Estimated by a model fitted to DFT

## tetragonal Na2HgO2(001)/tetragonal BaS3(001) stack
estimated r2SCAN+rVV10 results
ideal work of separation: 0.2 J/m²

## cubic Mg2Sn(111)/hexagonal LaSeF(0001) stack
estimated r2SCAN+rVV10 results
ideal work of separation: 0.9 J/m²

## hexagonal ScTe(10-10)/cubic Ge(111) stack
estimated r2SCAN+rVV10 results
remark: this method failed a lab check: work of separation
ideal work of separation: 1.02 J/m²

## Pm-3m RuAl(111) on Pm-3m HoMg(100)
estimated r2SCAN+rVV10 results
ideal work of separation: 4.1 J/m²

## orthorhombic NiSb2(010)/monoclinic InTaO4(110) stack
estimated r2SCAN+rVV10 results
remark: this method failed a lab check: work of separation
ideal work of separation: 0.83 J/m²

## Fm-3m Rh2P(100) on I-42m Zr3GeO8(001)
estimated r2SCAN+rVV10 results
remark: this method failed a lab check: work of separation
ideal work of separation: 1.79 J/m²

## tetragonal TiAl3(001)/cubic HoTl(100) stack
estimated r2SCAN+rVV10 results
ideal work of separation: 2.89 J/m²

## P63/mmc Mg(0001) on Pm-3m FeCo(110)
estimated r2SCAN+rVV10 results
ideal work of separation: 2.57 J/m²